Machine-learning estimates, not calculations

With estimated r²SCAN+rVV10, we obtain for cubic PdCu3 (111) on top of cubic Mg2Ge (111) (remark: this method failed a lab check: work of separation) a W_sep of 1.76 J m-2.